Rough figures, taken from calculations and perturbed at random.

In the case of cubic AlAs(110) with a trigonal Si<sub>3</sub>N<sub>4</sub>(10-10) overlayer, the work of separation per unit area from approximate r²SCAN+rVV10 is about 1.94 J m⁻².
Estimated E<sub>mig</sub> within the (0 1 0) plane for interstitial S (S<sub>i</sub>) diffusion in HfZrO<sub>4</sub> (hafnium zirconium oxide) (Pc, ordered ferroelectric, charge state -2) (remark: In r2SCAN a form with the displaced host atom further from the guest, or the host further rearranged, lies up to 0.2 eV below the lowest compact form) (approximate hybrid DFT (HSE06)): 1.74 eV.
The approximate DFT (r2SCAN) result for the minimum energy found with respect to the nearest pair for charge -2 and defect–defect distance 5.92 Å of the V<sub>Ga</sub>–Si<sub>Ga</sub> complex in CuAu-I ordered InGaAs<sub>2</sub> (alloy with ordered site occupancy) (remark: Si_Ga–v_Ga(-2) can rearrange into a lower defect; Si_Ga–v_Ga can rearrange into a lower defect) is 0.32 eV.
With the approximate r²SCAN (Ansatz, on a learned potential's structure, mesh ang: 24) functional, the average segregation energy per defect for a Σ13(134) grain boundary in Ir with B in hole 3 and F for its roomy atom and N for its tight atom works out to -1.67 eV.
Estimated energy of segregation from the germanium interior to the interface for zinc occupying Ge or Si lattice sites at the interface of germanium on (001)-oriented silicon (1.69×10¹⁴ atoms/cm²) (approximate hybrid DFT (HSE06)): about 0.16 eV.
Q: What is the approximate hybrid DFT (HSE06) (1−/0) CTL below the CBM for V<sub>N</sub> in BN (F-43m) (remark: v_N can rearrange into a lower defect)? A: 0.8 eV.
[approximate r²SCAN+rVV10] The unrelaxed work of adhesion for the MoSi<sub>2</sub>(110)/monolayer BiOBr junction is 0.60 J m⁻².
In the approximate DFT (r2SCAN) description of the Y impurity in Co at T = 450 K, the grain-boundary segregation free energy ΔG<sub>seg</sub> is -2.48 eV.
Using approximate hybrid DFT (HSE06), we find that the complex binding energy (positive = bound) for neutral pair from neutral constituents for the H<sub>i</sub>–C<sub>Ge</sub> complex in Ge is about 1.28 eV.
For In<sub>0.5</sub>Al<sub>0.5</sub>As on InP(001) with Cu incorporated interstitially at the interface (1.43×10¹⁴ atoms/cm²), the approximate DFT (r2SCAN) interfacial segregation energy relative to bulk In<sub>0.5</sub>Al<sub>0.5</sub>As is about -0.03 eV.
According to approximate DFT (r2SCAN), the energy of the highest saddle point for an impurity jump for W-vacancy-assisted migration of W-site In in W equals about 0.09 eV.
Checked the approximate r²SCAN (VASP, relaxed) change in n-type Schottky barrier height for substitutional C on Ge site 5 (4 Ti, 1 Ge and 1 Si neighbors) in the amorphous Ti<sub>0.50</sub>(Si,Ge)0.50 contact film on Si<sub>0.5</sub>Ge<sub>0.5</sub> (sample 5) and got about -0.02 eV.
The approximate DFT (r2SCAN) number for the migration energy along [0 0 1] of Ti migration by the interstitial mechanism in SnO2 (P42/mnm, rutile, charge +3, unpaired electrons: 1) (remark: At the lowest form or the saddle a carrier is only weakly bound, and spreads over much of the supercell) is 0.65 eV.
Approximate hybrid DFT (HSE06) puts the complex binding energy (positive = bound) for neutral pair from neutral constituents for the Y<sub>Hf</sub>–B<sub>Si</sub> complex in hafnon (HfSiO<sub>4</sub>) at 1.26 eV.
Next is the trigonal HfS<sub>2</sub>(0001)/hexagonal ZnS(10-10) [4H polytype] interface, where approximate r²SCAN+rVV10 with HSE06 band edges puts the conduction band lineup (film measured from the substrate) at -2.5 eV.
The approximate DFT (r2SCAN) data give the interfacial segregation energy relative to bulk AlN for O incorporated on the N sublattice at the AlN-on-GaN(0001) interface (0.71×10¹⁴ atoms/cm²) as about -0.02 eV.
Approximate hybrid DFT (HSE06) | the V<sub>Mg</sub>–V<sub>Mg</sub> complex in MgO (magnesium oxide) (remark: v_Mg–v_Mg(0) can rearrange into a lower defect; the host may rearrange around v_Mg–v_Mg(0)) | metastable (1−/0) CTL below the CBM | 5.5 eV
